At the ML-r2SCAN+rVV10 level, the Pt3Sn(111)–Ti-terminated Ti3AlC2(0001) interface (remark: this method failed a lab check) shows a W_sep of 5.1 J/m2.